# ML estimates for known or invented materials

BiMg2ScO6 in R3, O migration by the vacancy mechanism, charge: -2, path: the easiest / ML-r2SCAN on a learned potential's paths / migration barrier 1.2 eV
IrRu<sub>3</sub>O<sub>8</sub> in No. 71, vacancy-mediated O self-diffusion, path: the easiest / ML-r2SCAN on a learned potential's paths / migration barrier 2.2 eV
Nd2MnPtO6 in P21/c, Nd migration by the vacancy mechanism, charge: 3, path: the easiest / ML-r2SCAN+U on a learned potential's paths / migration barrier 2.8 eV
LiTiNiAl in No. 216, Al<sub>i</sub> diffusion, path: the easiest / ML-HSE06 on a learned potential's paths / migration barrier 0.9 eV
WRu<sub>7</sub> in No. 187, vacancy-mediated Ru self-diffusion, path: the easiest / ML-r2SCAN on a learned potential's paths / migration barrier 2.1 eV
Ba<sub>2</sub>CaMoO<sub>6</sub> in No. 225, vacancy-mediated O self-diffusion, ion charge: -2, path: the easiest / ML-r2SCAN+U on a learned potential's paths / migration barrier 0.9 eV
In<sub>3</sub>AsSe<sub>6</sub> in No. 8, vacancy-mediated As self-diffusion, ion charge: 1, path: the easiest / ML-HSE06 on a learned potential's paths / migration barrier 1.2 eV
TlAlSe<sub>2</sub> in No. 122, vacancy-mediated Tl self-diffusion, ion charge: 1, path: the easiest / ML-r2SCAN on a learned potential's paths / migration barrier 0.5 eV
Cr3SiTe3 in Cm, Cr migration by the vacancy mechanism, charge: 3, path: the easiest / ML-r2SCAN+rVV10 on a learned potential's paths / migration barrier 1.2 eV
Al4SiC4 in P63mc, Al migration by the vacancy mechanism, charge: 3, path: the easiest / ML-HSE06 on a learned potential's paths / migration barrier 1.3 eV
TaN in No. 225, vacancy-mediated N self-diffusion, path: the easiest / ML-r2SCAN on a learned potential's paths / migration barrier 2.2 eV
SrY<sub>9</sub>TiIn in No. 99, In<sub>i</sub> diffusion, path: the easiest / ML-r2SCAN on a learned potential's paths / migration barrier 0.7 eV
Bi<sub>2</sub>Te<sub>3</sub> in No. 62, vacancy-mediated Te self-diffusion, ion charge: -2, path: the easiest / ML-r2SCAN+rVV10 on a learned potential's paths / migration barrier 0.7 eV
PbGe<sub>3</sub>Se<sub>4</sub> in No. 221, vacancy-mediated Ge self-diffusion, ion charge: 2, path: the easiest / ML-r2SCAN+rVV10 on a learned potential's paths / migration barrier 1.2 eV
CaS<sub>2</sub> in No. 194, vacancy-mediated S self-diffusion, path: the easiest / ML-r2SCAN on a learned potential's paths / migration barrier 0.8 eV
SrNi<sub>2</sub>O<sub>3</sub> in No. 65, vacancy-mediated Sr self-diffusion, ion charge: 2, path: the easiest / ML-r2SCAN on a learned potential's paths / migration barrier 2.3 eV
KMg<sub>2</sub>AlS<sub>4</sub> in No. 121, K<sub>i</sub> diffusion, ion charge: 1, path: the easiest / ML-HSE06 on a learned potential's paths / migration barrier 0.3 eV
HoCo2Si2 in I4/mmm, Co migration by the interstitial mechanism, path: the easiest / ML-r2SCAN on a learned potential's paths / migration barrier 1.6 eV
ZrTi<sub>2</sub>Sn<sub>6</sub>O<sub>18</sub> in No. 161, vacancy-mediated O self-diffusion, ion charge: 2, path: the easiest / ML-r2SCAN on a learned potential's paths / migration barrier 1.1 eV
Na2Ti6O13 in C2/m, O migration by the interstitial mechanism, charge: 2, path: the easiest / ML-HSE06 on a learned potential's paths / migration barrier 1.0 eV
Mg<sub>2</sub>Cd<sub>2</sub>Ge<sub>4</sub>SbAsP<sub>6</sub> in No. 4, Mg<sub>i</sub> diffusion, ion charge: 2, path: the easiest / ML-r2SCAN on a learned potential's paths / migration barrier 0.5 eV
Rb<sub>3</sub>Ag<sub>3</sub>Bi<sub>2</sub> in No. 166, Ag<sub>i</sub> diffusion, ion charge: 3, path: the easiest / ML-HSE06 on a learned potential's paths / migration barrier 0.3 eV
Sr<sub>2</sub>Hf<sub>7</sub>Sn<sub>3</sub>W<sub>2</sub>O<sub>25</sub> in No. 148, vacancy-mediated O self-diffusion, ion charge: -2, path: the easiest / ML-r2SCAN on a learned potential's paths / migration barrier 1.1 eV
CdGe<sub>2</sub>O<sub>5</sub> in No. 2, vacancy-mediated Cd self-diffusion, ion charge: 2, path: the easiest / ML-HSE06 on a learned potential's paths / migration barrier 2.2 eV